Surrogate-model predictions

| Compound | System | Theory | Migration barrier [eV] |
|---|---|---|---|
| zincblende InP | molybdenum interstitial migration, doubly positive | surrogate DFT (r2SCAN) | 1.27 |
| zincblende GaP | platinum interstitial migration, net charge 0 | ML-DFT (r2SCAN) | 0.69 |